BaMn$_4$F$_{12}$ (Im$\bar{3}$m, no. 229) / ML-r²SCAN+U / interband ε2 (0.75 eV) 1.85
Mn$_{10}$Al$_8$NiRu (P312, no. 149) / ML-r2SCAN / spin polarisation at Fermi level -15 %